Estimates, from a fitted model

Columns: ML-estimated bandgap [eV]; ML-estimated shear modulus [GPa]
YbTlS3 = 1.54, 18
Rb7Cu4HgCl17 = 1.96, 7.2
RbEr0.2Sc0.8O2 = 5.16, 58
Fe(IO3)2 = 2.31, 23
BaLi3CN3 = 3.46, 26
NiLa5O8 = 3.11, 60
BiPSe4 (Ibca) = 1.28, 13
TlNaSnSe3 = 1.63, 10
BiI0.4Br0.6 = 0.17, 7.6
NaSb0.1Bi0.9S2 = 0.98, 22
Gd1.99Ni0.01O2S (P-3m1) = 4.56, 65
Cu0.85Ag0.15S2 = 1.18, 29
KYIn0.1Ge0.9S4 = 3.03, 16
Ce0.1La0.9P3O9 = 7.69, 30
CuIn0.8Si0.2Te2 = 1.06, 20
K4MnSb2Cl12 (C2/m) = 2.63, 9
SnS0.29Se1.71 = 1.30, 20
CsAsH2I2O9 = 3.99, 13
Co2.01Rh0.99O4 = 1.49, 55
Ba2EuPO6 = 3.44, 51
MgGeAs2 (magnesium germanium diarsenide) = 1.49, 27
Sr2AuNbO6 = 2.37, 53
InAs0.34Sb0.66 = 0.11, 24
CsGa2S6Sb = 2.80, 14
Mg2TeSe = 3.47, 14
Ag2In2SiS6 = 2.41, 18
CsNi2Te3 = 0.42, 11
TaTl0.3VCu5.7S8 = 1.84, 22
Ba0.55Sr0.45O = 4.59, 44
Li3WClO4 = 5.19, 23
Cd4OSe2Te = 1.17, 15
Ba1.5Sr0.5ZnMoO6 = 2.79, 58